Provenance: each value below was estimated by a machine-learned model emulating the named method, and none was calculated or measured. Some random noise has been added.

The surrogate HSE06 hybrid DFT result for the trapping energy (energy released when the neutral cluster binds one more neutral interstitial) of a vacant site bordered by one Ge in substitutional positions in Si with the zirconium interstitial attached is 3.5 eV.
Using surrogate HSE06 hybrid DFT, we find that the trapping energy (energy released when the neutral cluster binds one more neutral interstitial) for sulfur at an interstitial site held at the In3V complex in Si is 4.5 eV.
When the tantalum–boron complex (Ta_i–B_Ge) in Ge is treated with surrogate HSE06 hybrid DFT, the binding energy (positive if they attract) (between neutral defects) is about 1.14 eV.
For a system consisting of Li_Si-Li_Si in silicon-I, the surrogate HSE06 hybrid DFT pairing energy (neutral defects, positive means attraction) is 1.92 eV.
This section concerns a nitrogen–bismuth defect pair (N_Ge–Bi_Ge) in diamond-cubic Ge, whose binding energy (positive if they attract) (between neutral defects) in surrogate HSE06 hybrid DFT is 1.26 eV.
What does surrogate HSE06 hybrid DFT give for the association energy (energy cost of separating the pair) for neutral pair from neutral constituents of a complex of Br on a lattice site and Sc on a lattice site in Si-I? 2.3 eV.
Result for the hydrogen interstitial bound to the vacancy-dopant cluster BV in diamond cubic elemental silicon, surrogate HSE06 hybrid DFT level, attachment energy (one extra neutral interstitial joining a neutral cluster, positive if bound): about 2.8 eV.
When the complex formed by an interstitial Mn atom and a substitutional O atom in Ge is treated with surrogate HSE06 hybrid DFT, the binding energy Eb for neutral defects (energy cost of separating the pair) is about 2.5 eV.
The predicted association energy for neutral pair from neutral constituents (positive = bound) for As on Ge's site next to vanadium on Ge's site in zinc-blende SiGe (F-43m, an ordered alloy), using surrogate HSE06 hybrid DFT, is 0.7 eV.
The surrogate HSE06 hybrid DFT data give the total association energy (energy released when the vacancy and all dopants come together, all species neutral) for a dopant-vacancy complex of composition TeSe3V in diamond cubic Si (Fd$\bar{3}$m, No. 227) as about 11.0 eV.
In surrogate HSE06 hybrid DFT, the E_b (> 0 is attractive) for neutral defects associated with the Na_Si–Sc_i center in zinc-blende SiGe (ordered alloy phase) is about 3.0 eV.
The surrogate HSE06 hybrid DFT number for the complex binding energy for neutral defects (positive if bound) of Ta on a lattice site next to Ru on a lattice site in Si is about 2.46 eV.
Surrogate HSE06 hybrid DFT | a complex of one vacancy and one N and two Sb on adjoining lattice sites in diamond cubic silicon (No. 227) | total binding energy (energy released on assembling the neutral cluster from isolated neutral defects) | 5.7 eV
Modelling a cluster of two Al and one In substituted next to a vacancy in diamond cubic Si (Fd-3m) with surrogate HSE06 hybrid DFT, one finds that the total binding energy (neutral cluster relative to all its separate neutral parts, positive if bound) is 3.9 eV.
In surrogate HSE06 hybrid DFT, the stepwise interstitial binding energy associated with the defect in silicon-I made by adding a single hafnium interstitial to a vacant site bordered by three Mg in substitutional positions (remark: all defects neutral) is 2.1 eV.
Method: surrogate HSE06 hybrid DFT; property: trap binding energy (last interstitial only, all species neutral, positive if trapped); structure: the sodium interstitial bound to the Te3V cluster in Ge; value: 1.0 eV.
The surrogate HSE06 hybrid DFT number for the binding energy of the added interstitial of diamond cubic Si (Fd-3m) containing an extra oxygen atom between lattice sites attached to the vacancy-dopant cluster NV (remark: all defects neutral) is 2.6 eV.
